Surrogate-model predictions

With ML-r²SCAN+rVV10, we obtain for Y5Si3(0001) (P63/mcm) deposited on Ta2C(0001) (P-3m1) a work of separation of 3.8 J/m². With ML-r²SCAN+rVV10, we obtain for Co2MnGa(110) (Fm-3m) deposited on TiB(101) (Pnma) a work of separation of 4.3 J/m². Calculations on Pb(111) (Fm-3m) deposited on WSi2(101) (I4/mmm) with ML-r²SCAN+rVV10 yield a work of separation of 1.6 J/m². With ML-r²SCAN+rVV10, we obtain for V3B2(100) (P4/mbm) deposited on ZnGeAs2(110) (I-42d) (remark: this method failed a lab check: work of separation) a work of separation of 2.7 J/m².